Machine-learning estimates, not calculations

Q: What does ML-predicted HSE06 give for a nearest-neighbor pair of interstitial Co and a Be_Al substitution in α-Al2O3?
A: The binding energy when E_F lies at mid-gap is 1.06 eV.

Q: What does ML-estimated HSE06 give for a nearest-neighbor pair of a Ni_Zn substitution and a Ga_S substitution in zinc-blende ZnS?
A: The energy lowering upon pairing, Ga_S(-1) + Ni_Zn(-1) → Ga_S–Ni_Zn(-2) is 0.06 eV.